Machine-learning estimates, not calculations

Q: What does surrogate r²SCAN+rVV10 give for the Pd7Se2 (100)/TaB2 (0001) interface?
A: The work of separation is 4.2 J/m².

Task: estimate the surrogate r²SCAN+rVV10 result for the ScTe (10-10)/Ir (100) interface.
Answer: work of separation 2.6 J/m²

Q: What does surrogate r²SCAN+rVV10 give for the Zr2Si (001)/HfC (100) interface?
A: The work of separation is 3.4 J/m².

Q: What does surrogate r²SCAN+rVV10 give for P63/mmc Ti3Al(0001) on P63/mmc K3P(10-10) (remark: this method failed a lab check: work of separation)?
A: The work of separation is 0.8 J/m².

Task: estimate the surrogate r²SCAN+rVV10 result for the PdCoO2 (01-12)/Ni2B (101) interface.
Answer: work of separation 2.6 J/m²

Task: estimate the surrogate r²SCAN+rVV10 result for the TiN (100)/Zr2Si (211) interface.
Answer: work of separation 2.4 J/m²

Task: estimate the surrogate r²SCAN+rVV10 result for the Mg (0001)/TiAl3 (001) interface.
Answer: work of separation 2.2 J/m²

Q: What does surrogate r²SCAN+rVV10 give for R-3m As(0001) on P63/mcm Ti5Si3(0001)?
A: The work of separation is 2.3 J/m².

Q: What does surrogate r²SCAN+rVV10 give for the NbSi2 (0001)/TeO3 (0001) interface (remark: this method failed a lab check: work of separation)?
A: The work of separation is 5.2 J/m².

Q: What does surrogate r²SCAN+rVV10 give for the NiSb (10-10)/Tb2O2Te (102) interface (remark: this method failed a lab check: work of separation)?
A: The work of separation is 0.8 J/m².

Q: What does surrogate r²SCAN+rVV10 give for the interface between Rh (001) and CoO-terminated PtCoO2 (01−11) (delafossite structure) (remark: this method has passed no lab check, and failed one on pairs that react)?
A: The work of separation is 3 J/m².

Q: What does surrogate r²SCAN+rVV10 give for the CaCd2Sb2 (01-11)/SrMg2Sb2 (10-11) interface?
A: The work of separation is 0.4 J/m².

Task: estimate the surrogate r²SCAN+rVV10 result for the NbIr3 (110)/AlP (110) interface (remark: this method failed a lab check: work of separation).
Answer: work of separation 3.9 J/m²

Task: estimate the surrogate r²SCAN+rVV10 result for P63/mmc Cd(10-11) on Pm-3m HoTl(110).
Answer: work of separation 1.6 J/m²

Q: What does surrogate r²SCAN+rVV10 give for the LaAsTe (100)/BeO (10-10) interface?
A: The work of separation is 0.8 J/m².

Task: estimate the surrogate r²SCAN+rVV10 result for the LaRh (010)/WC (10-10) interface.
Answer: work of separation 3.3 J/m²

Q: What does surrogate r²SCAN+rVV10 give for the Tl (0001)/K3Bi (0001) interface (remark: this method failed a lab check: work of separation)?
A: The work of separation is 0.5 J/m².

Q: What does surrogate r²SCAN+rVV10 give for the SnTe (110)/GdScO3 (100) interface?
A: The work of separation is 0.6 J/m².

Q: What does surrogate r²SCAN+rVV10 give for the monoclinic Ga2O3 (100)/SiS2 (100) interface?
A: The work of separation is 0.2 J/m².

Task: estimate the surrogate r²SCAN+rVV10 result for the Ti2C (100)/SrS (100) interface (remark: this method failed a lab check: work of separation).
Answer: work of separation 1 J/m²

Task: estimate the surrogate r²SCAN+rVV10 result for the TaN (10-11) [P-6m2]/CsCuO (110) interface (remark: this method failed a lab check: work of separation).
Answer: work of separation 0.5 J/m²

Q: What does surrogate r²SCAN+rVV10 give for the bcc W (110)/ZrB12 (110) interface?
A: The work of separation is 5.5 J/m².

Q: What does surrogate r²SCAN+rVV10 give for the TaO2 (100)/Pt (111) interface?
A: The work of separation is 2.4 J/m².

Q: What does surrogate r²SCAN+rVV10 give for the interface between Sr (111) and ZnO (11−20) (wurtzite structure) (remark: this method failed a lab check: a work of adhesion's change between two substrates)?
A: The work of separation is 1.6 J/m².

Task: estimate the surrogate r²SCAN+rVV10 result for the HfGeO4 (001)/ZnWO4 (010) interface.
Answer: work of separation 1.4 J/m²

Task: estimate the surrogate r²SCAN+rVV10 result for the BaMoO4 (001)/CaMg2Sb2 (0001) interface.
Answer: work of separation 0.7 J/m²

Q: What does surrogate r²SCAN+rVV10 give for the MoN (10-10)/TbMg (100) interface?
A: The work of separation is 3.5 J/m².

Task: estimate the surrogate r²SCAN+rVV10 result for the ScGe (010)/SrTiO3 (110) interface (remark: this method failed a lab check: work of separation).
Answer: work of separation 1.5 J/m²

Q: What does surrogate r²SCAN+rVV10 give for the LiI (100)/Si (110) interface?
A: The work of separation is 0.3 J/m².

Q: What does surrogate r²SCAN+rVV10 give for the Cu3TaSe4 (110)/Cu2GeSe3 (010) interface?
A: The work of separation is 0.7 J/m².

Task: estimate the surrogate r²SCAN+rVV10 result for the CoSi2 (111)/CoPt (100) interface.
Answer: work of separation 3.8 J/m²

Q: What does surrogate r²SCAN+rVV10 give for I4/mcm Cr5B3(101) on P4/nmm ThOS(001) (remark: this method failed a lab check: work of separation)?
A: The work of separation is 2.2 J/m².